1. platinum disulfide (R$\bar{3}$m, No. 166), S-site Cl ($\mathrm{Cl_{S}}$), at the defect's most favorable μ limit: ML-r2SCAN+rVV10 with HSE06 band edges (remark: further charges may be stable) formation energy with Fermi level in mid gap 1.15 eV
2. ThSiS$_4$ (P2$_1$/c, No. 14), Th on the Si site ($\mathrm{Th_{Si}}$), at the defect's most favorable μ limit: ML-r2SCAN with HSE06 band edges (remark: further charges may be stable) formation energy with Fermi level in mid gap 1.80 eV
3. zinc silicon nitride (Pna2$_1$, No. 33), Zn monovacancy ($\mathrm{V_{Zn}}$), at the defect's most favorable μ limit: ML-r2SCAN with HSE06 band edges (remark: further charges may be stable) formation energy with Fermi level in mid gap 3.59 eV
4. LuCoO3 (Pnma), N on O's site, in the growth that favours it most: ML-r2SCAN with HSE06 band edges (remark: further charges may be stable) formation energy with Fermi level in mid gap 3.52 eV
5. BaCuScTe2Se (Cmcm), Zr on Sc's site, in the growth that favours it most: ML-r2SCAN+rVV10 with HSE06 band edges (remark: further charges may be stable) formation energy with Fermi level in mid gap 0.25 eV
6. ZnInAsTe (R3m, No. 160), In-site Eu ($\mathrm{Eu_{In}}$), at the defect's most favorable μ limit: ML-r2SCAN+rVV10 with HSE06 band edges (remark: further charges may be stable) formation energy with Fermi level in mid gap 2.11 eV
7. Zn$_3$GaAlSe$_6$ (R3, No. 146), interstitial H ($\mathrm{H_{i}}$), at the defect's most favorable μ limit: ML-r2SCAN with HSE06 band edges (remark: further charges may be stable) formation energy with Fermi level in mid gap 1.63 eV
8. MgZnSi$_2$P$_4$ (I$\bar{4}$, No. 82), Mg monovacancy ($\mathrm{V_{Mg}}$), at the defect's most favorable μ limit: ML-r2SCAN with HSE06 band edges (remark: further charges may be stable) formation energy with Fermi level in mid gap 2.14 eV
9. hafnium titanate (P2/c, No. 13), Hf-site Nb ($\mathrm{Nb_{Hf}}$), at the defect's most favorable μ limit: ML-r2SCAN with HSE06 band edges (remark: further charges may be stable) formation energy with Fermi level in mid gap 0.10 eV
10. Ca$_5$SeS$_4$ (C2/m, No. 12), Ca-site Y ($\mathrm{Y_{Ca}}$), at the defect's most favorable μ limit: ML-r2SCAN with HSE06 band edges (remark: further charges may be stable) formation energy with Fermi level in mid gap -1.05 eV
11. MgZn3O4 (P-43m), interstitial H: an ML model of the study of a defect (r2SCAN, against HSE06's band edges, with one trapped carrier's self-interaction removed) (remark: further charges may be stable) defect's formation energy in mid-gap, under the growth that favours it 0.52 eV
12. ZrO2 (P42/nmc), La on Zr's site, in the growth that favours it most: ML-r2SCAN with HSE06 band edges (remark: further charges may be stable) formation energy with Fermi level in mid gap 0.80 eV